ML estimates for possibly hypothetical materials (not simulated directly).

compound & space group & method & shear modulus [GPa] \\
\hline
TiVSe4 & P2/m & ML-r2SCAN meta-GGA & 18.5 \\